At the ML-r2SCAN+rVV10 level, bilayer HgSe (remark: this method failed a lab check) shows an interlayer separation energy of 0.361 J/m².